{"compound": "orthorhombic Ba6Ca7F26", "space_group": "Immm", "method": "ML-HSE", "high-frequency dielectric constant ε_∞": 2.21}
{"compound": "PtCoO2 on 3C-SiC(001)", "method": "ML-r²SCAN with HSE06 band edges", "remark": "this method failed a lab check", "Schottky barrier to the conduction band [eV]": 0.35}
{"compound": "amorphous Si50Al26Mg24 oxide", "method": "ML-r²SCAN", "remark": "a learned potential made the glass", "per-atom formation energy [eV per atom]": -2.97}
{"compound": "P63mc InN(10-10) on P63mc BeO(0001)B, fit 3", "method": "ML-r²SCAN+rVV10", "remark": "this method failed a lab check", "work of separation [J/m2]": 1.35}
{"compound": "InAlAs2(001)–PtGa2 interface", "method": "ML-r²SCAN", "interface energy per unit area [J/m2]": 0.79}
{"compound": "orthorhombic Rb3SbS4", "space_group": "Pnma", "method": "ML-HSE", "estimated bandgap energy [eV]": 3.28}
{"compound": "orthorhombic MnGa3CuO5", "space_group": "Pmm2", "method": "ML-r²SCAN", "estimated bandgap energy [eV]": 0.23}
{"compound": "tetragonal Mn7GaN2", "space_group": "P4/mmm", "method": "ML-r²SCAN", "bulk modulus [GPa]": 115}